Crystal & Symmetry & Case & Theory & Remark & Ionisation energy [eV] \\
\hline
CuIn5S8 & C2 & (111) surface & ML-r2SCAN+rVV10 & - & 5.70 \\
Sr$_{5}$K$_{2}$As$_{4}$ & Cmcm, orthorhombic & (100) facet & ML-r2SCAN+rVV10 & - & 2.68 \\
Ta$_{3}$ScN$_{6}$ & P6$_{3}$22, hexagonal & (11-25) facet & ML-r2SCAN & - & 5.67 \\
Mg3Al2O6 & R3m & (11-20) surface & ML-r2SCAN & - & 5.55 \\
CuDyTb$_{2}$GeS$_{7}$ & P4$_{1}$, tetragonal & (112) facet & ML-r2SCAN & 4f levels left out & 5.36 \\
HfSrF$_{6}$ & Fm-3m, cubic & (111) facet & ML-r2SCAN & - & 9.23 \\
KCaLaO$_{2}$F$_{4}$ & Cm, monoclinic & (100) facet & ML-r2SCAN & - & 4.91 \\
Sc3Ge2S10 & P-1 & (001) surface & ML-r2SCAN+D4 & - & 6.42 \\
CeRbF$_{4}$ & Ama2, orthorhombic & (010) facet & ML-r2SCAN & - & 2.71 \\
I2Cl & C2 & (20-1) surface & ML-r2SCAN+rVV10 & - & 6.36 \\
Nd$_{2}$Te$_{2}$O$_{7}$ & C2/m, monoclinic & (11-1) facet & ML-PBEsol & 4f levels left out & 5.74 \\
Zr$_{15}$ScLiO$_{31}$ & P1, triclinic & (001) facet & ML-r2SCAN & - & 3.47 \\